Estimated by a model fitted to DFT

| formula | method | work of separation [J/m²] |
|---|---|---|
| P4/mbm V3B2(201) on Pm-3m SrTl(100) | surrogate r²SCAN+rVV10 | 2.12 |